- KLa3F10 (Fm-3m), Mg substituting for La, under the most favorable growth conditions for the defect: ML-r²SCAN with HSE06 band edges (remark: further charges may be stable) formation energy with Fermi level in mid gap 0.2 eV
- Ru3AlGe2 (Cmmm): ML-r²SCAN plasma frequency 6.0 eV